In place of calculations or measurements, all entries below give a machine-learned model's estimate of what the named method would yield. Some random noise has been added.

Method: surrogate r2SCAN meta-GGA; property: interface segregation energy (lowest-energy interface site minus semiconductor bulk site); structure: an interstitial silver atom at the buried interface of Gd5Si3-covered Ge(111) (remark: an idealized interface); value: about -2.9 eV.
For a vacancy with three Se on neighbouring lattice sites in silicon-I after capturing an interstitial nickel atom, the neutral-interstitial binding energy at the surrogate HSE06 hybrid DFT level of theory is 1.6 eV.
When an interface between LaGe and Si(111) containing hafnium at an interstitial site (remark: an idealized interface) is treated with surrogate r2SCAN meta-GGA, the dopant segregation energy (best interface site relative to the semiconductor interior, negative if the interface is preferred) is -1.4 eV.
What does surrogate HSE06 hybrid DFT give for the pair binding energy (neutral pair from neutral constituents, > 0 is attractive) of a defect pair of interstitial Au and interstitial Cl (Auᵢ–Clᵢ) in B3 aluminum arsenide? 1.3 eV.
The short answer is that the surrogate HSE06 hybrid DFT E<sub>bind</sub> (positive means attraction) for neutral defects for a zirconium–silicon defect pair (Zr<sub>i</sub>–Si<sub>O</sub>) in cuprite Cu<sub>2</sub>O is 1.39 eV.
The binding energy (positive if they attract) (between neutral defects) obtained with surrogate HSE06 hybrid DFT for a Nb–vacancy defect pair (Nb_Ga–V_As) in GaAs is 1.3 eV.
Method: surrogate r2SCAN meta-GGA; property: segregation energy (dopant energy at the best interface site minus that inside the semiconductor); structure: a single sodium interstitial at the interface that Ge(100) forms with Pb (remark: an idealized interface); value: -1.72 eV.
Our surrogate HSE06 hybrid DFT estimate of the association energy for neutral pair from neutral constituents (energy released on pairing) for the Niᵢ–Scᵢ pair in zinc-blende ZnS (F-43m) is 1.31 eV.
The predicted binding energy for neutral pair from neutral constituents (positive = bound) for a complex of interstitial Ta and Cu at the Si position in zinc-blende Si0.5Ge0.5 (an ordered alloy), using surrogate HSE06 hybrid DFT, is 2.1 eV.
Within surrogate HSE06 hybrid DFT, the binding energy (positive if they attract) (between neutral defects) for an interstitial Fe atom adjacent to an interstitial Co atom in 2H-tungsten diselenide comes to 1.4 eV.
